- BaZn2Si2 (space group P21/m): ML-r2SCAN meta-GGA spectral reflectance R(λ) at 450 nm 54.9 %
- WPd2As (space group No. 63): ML-r2SCAN meta-GGA ε_1 at 633 nm 2.3
- Ca2Pd3Sb2 (space group No. 12): ML-r2SCAN meta-GGA (remark: probably metallic, and in good metals electrons carry most of the heat) glass limit of κ_lat 0.557 W/(m·K)
- In12BP (space group No. 65): ML-r2SCAN meta-GGA ε_2 at 633 nm 24.7
- AcScO2Se (space group P4mm): ML-HSE06 hybrid DFT estimated smallest direct band-gap energy E_g,dir 3.98 eV
- Y6SbP3S2 (space group No. 12): ML-r2SCAN meta-GGA longitudinal sound velocity v_L 5.86 km s⁻¹
- RhIr5Sr6 (space group No. 65): ML-r2SCAN meta-GGA lowest of the three principal unscreened plasma energies 3.63 eV
- W3Al4C6 (space group R-3m): ML-r2SCAN meta-GGA spectral reflectance R(λ) at 550 nm 35.2 %